| formula | space group | theory | result |
|---|---|---|---|
| CuPd(110) bonded to dititanium nitride (111) | - | ML-r2SCAN+rVV10 | spacing 2.1 Å |
| KZr8P2W2O24 | P6_3 | ML-r2SCAN+U shifted to the HSE06 gap | refractive index at 589 nm 2.1 |
| Ba6Fe7CoO18 | P2 | ML-r2SCAN+U | largest thickness coupling k2 1.1 % |
| Nb6CdAsIrO7 | P-3m1 | ML-DFT (r2SCAN) | vibrational free energy (600 K) -74 meV/atom |